## bilayer of Ta2PtS7
ML-r²SCAN+rVV10 results
remark: this method failed a lab check
work of separation: 0.32 J/m²

## bilayer of LuHCl
ML-r²SCAN+rVV10 results
remark: this method failed a lab check
work of separation: 0.24 J/m²

## bilayer MgCu3Br2(OH)6
ML-r²SCAN+rVV10 results
remark: this method failed a lab check
work of separation: 0.68 J/m²

## bilayer YBr3
ML-r²SCAN+rVV10 results
remark: this method failed a lab check
work of separation: 0.16 J/m²

## bilayer of MnY2Se4
ML-r²SCAN+rVV10 results
remark: this method failed a lab check
work of separation: 0.30 J/m²

## bilayer of Cu2Br(OH)3
ML-r²SCAN+rVV10 results
remark: this method failed a lab check
work of separation: 0.67 J/m²

## bilayer of NaSnPO3F(OH)
ML-r²SCAN+rVV10 results
remark: this method failed a lab check
work of separation: 0.57 J/m²

## bilayer of PdSI2
ML-r²SCAN+rVV10 results
remark: this method failed a lab check
work of separation: 0.28 J/m²

## bilayer of Ga2Si2O5(OH)4
ML-r²SCAN+rVV10 results
remark: this method failed a lab check
work of separation: 0.37 J/m²

## bilayer of Sb2Se2S
ML-r²SCAN+rVV10 results
remark: this method failed a lab check
work of separation: 0.30 J/m²

## bilayer of InTe
ML-r²SCAN+rVV10 results
remark: this method failed a lab check
work of separation: 0.23 J/m²

## bilayer of HfTiS4
ML-r²SCAN+rVV10 results
remark: this method failed a lab check
work of separation: 0.29 J/m²

## bilayer of TaSe2Cl2
ML-r²SCAN+rVV10 results
remark: this method failed a lab check
work of separation: 0.23 J/m²

## bilayer of InSe2Br2
ML-r²SCAN+rVV10 results
remark: this method failed a lab check
work of separation: 0.21 J/m²

## bilayer of CrAgP2S6
ML-r²SCAN+rVV10 results
remark: this method failed a lab check
work of separation: 0.25 J/m²

## bilayer of MnBr2
ML-r²SCAN+rVV10 results
remark: this method failed a lab check
work of separation: 0.20 J/m²